formula; theory; remark; result
K0.5Na0.5SbO3/La0.5Y0.5ScO3 on GdScO3(001); an ML model of a dielectric-dependent hybrid + SOC; this method failed a lab check; conduction-band edge of La0.5Y0.5ScO3 above that of K0.5Na0.5SbO3 3.9 eV
LaAlO3/Ba0.5Sr0.5TiO3 heterojunction on a (001) La0.5Bi0.5Al0.75Sc0.25O3 substrate; an ML model of a dielectric-dependent hybrid + SOC; this method failed a lab check; conduction-band edge of Ba0.5Sr0.5TiO3 above that of LaAlO3 -2.0 eV
β-In0.25Ga1.75O3/β-Al0.75Ga1.25O3 heterojunction on a (001) β-AlGaO3 substrate; an ML model of a dielectric-dependent hybrid + SOC; this method failed a lab check; conduction-band edge of β-Al0.75Ga1.25O3 above that of β-In0.25Ga1.75O3 0.9 eV
NaSbO3/K0.5Na0.5NbO3 on GdScO3(001); an ML model of a dielectric-dependent hybrid + SOC; this method failed a lab check; conduction-band edge of K0.5Na0.5NbO3 above that of NaSbO3 0.7 eV
K0.5Ag0.5NbO3/NaTa0.5Sb0.5O3 heterojunction on a (001) SrTiO3 substrate; an ML model of a dielectric-dependent hybrid + SOC; this method failed a lab check; conduction-band edge of NaTa0.5Sb0.5O3 above that of K0.5Ag0.5NbO3 1.6 eV
β-AlIn0.25Ga0.75O3/β-Ga2O3 on β-Al1.25Ga0.75O3(001); an ML model of a dielectric-dependent hybrid + SOC; this method failed a lab check; conduction-band edge of β-Ga2O3 above that of β-AlIn0.25Ga0.75O3 -0.5 eV
La0.5Bi0.5Sc0.5Y0.5O3/YInO3 heterojunction on a (001) PrScO3 substrate; an ML model of a dielectric-dependent hybrid + SOC; this method failed a lab check; conduction-band edge of YInO3 above that of La0.5Bi0.5Sc0.5Y0.5O3 0.2 eV
Sr0.5Pb0.5Hf0.25Ti0.75O3/LaScO3 heterojunction on a (001) Ba0.5Pb0.5Zr0.25Sn0.75O3 substrate; an ML model of a dielectric-dependent hybrid + SOC; this method failed a lab check; conduction-band edge of LaScO3 above that of Sr0.5Pb0.5Hf0.25Ti0.75O3 2.6 eV
β-Al1.5Ga0.5O3/β-Al0.75In0.25GaO3 heterojunction on a (−201) β-In0.25Ga1.75O3 substrate; an ML model of a dielectric-dependent hybrid + SOC; this method failed a lab check; conduction-band edge of β-Al0.75In0.25GaO3 above that of β-Al1.5Ga0.5O3 -0.6 eV
KTaO3/CaZrO3 heterojunction on a (001) Ba0.5Pb0.5TiO3 substrate; an ML model of a dielectric-dependent hybrid + SOC; this method failed a lab check; conduction-band edge of CaZrO3 above that of KTaO3 2.2 eV
Y0.5Bi0.5GaO3/BiAl0.25Sc0.75O3 heterojunction on a (001) KTaO3 substrate; an ML model of a dielectric-dependent hybrid + SOC; this method failed a lab check; conduction-band edge of BiAl0.25Sc0.75O3 above that of Y0.5Bi0.5GaO3 -0.7 eV
β-In0.25Ga1.75O3/β-AlGaO3 heterojunction on a (−201) β-Al0.75In0.5Ga0.75O3 substrate; an ML model of a dielectric-dependent hybrid + SOC; this method failed a lab check; conduction-band edge of β-AlGaO3 above that of β-In0.25Ga1.75O3 0.8 eV
Ba0.5Sr0.5HfO3/Sr0.5Ca0.5Zr0.75Ti0.25O3 on PbSnO3(001); an ML model of a dielectric-dependent hybrid + SOC; this method failed a lab check; conduction-band edge of Sr0.5Ca0.5Zr0.75Ti0.25O3 above that of Ba0.5Sr0.5HfO3 -1.1 eV
LaScO3/LaLuO3 heterojunction on a (001) CaZrO3 substrate; an ML model of a dielectric-dependent hybrid + SOC; this method failed a lab check; conduction-band edge of LaLuO3 above that of LaScO3 0.8 eV
Sr0.5Pb0.5TiO3/Ca0.5Pb0.5SnO3 heterojunction on a (001) PbZrO3 substrate; an ML model of a dielectric-dependent hybrid + SOC; this method failed a lab check; conduction-band edge of Ca0.5Pb0.5SnO3 above that of Sr0.5Pb0.5TiO3 0.2 eV
PbTiO3/LaScO3 heterojunction on a (001) SrTiO3 substrate; an ML model of a dielectric-dependent hybrid + SOC; this method failed a lab check; conduction-band edge of LaScO3 above that of PbTiO3 2.8 eV